LiMo2P3S9O3 (C2); ML-r2SCAN+U (remark: without LO-TO splitting); highest zone-center phonon frequency: 981 cm⁻¹
TeO$_{3}$ (Pna2$_{1}$); ML-HSE06; estimated band gap: 2.84 eV
Nb (110)/Ti-ended 211 MAX-structured Ti$_{2}$SC (0001); ML-r2SCAN+rVV10 (remark: this method failed a lab check); work of separation: 4.21 J/m²
Hf3Ag3Sb4 (I-43d); ML-r2SCAN+rVV10; bulk modulus: 108 GPa
SrCa$_{2}$YCu (P4/mmm); ML-r²SCAN; estimated band gap: 0.00 eV
melt-quenched amorphous W-Al-Ti (22 at.% Al and 13 at.% Ti, balance W); ML-r²SCAN (remark: a learned potential made the glass; the modulus is about 15% above a fully relaxed glass's); Young's modulus: 190 GPa
Sr$_{3}$Ca$_{3}$Mn$_{4}$O$_{16}$ (P1); ML-GW (G0W0@r2SCAN); estimated band gap: 3.00 eV
film of rock-salt TbAs (100) on orthorhombic ScAlN$_{2}$ (100) [wurtzite (11-20)]; ML-r2SCAN+rVV10 with HSE06 band edges (remark: this method failed a lab check; 4f levels left out); electron barrier: 2.27 eV